Estimated by a model fitted to DFT

{"formula": "4H-SiC", "case": "Ti–Ti complex (Ti_Si–Ti_Si)", "xc": "ML-hybrid DFT (HSE06)", "binding energy (positive if they attract) (between neutral defects) [eV]": 0.11}